Machine-learning estimates, not calculations

| Compound | Space group | System | Method | Migration barrier [eV] |
|---|---|---|---|---|
| SiC | F-43m | Ni migration by the vacancy mechanism, 3C, on C's site, paired with a vacancy of C, charge 0 | ML-r2SCAN | 4.86 |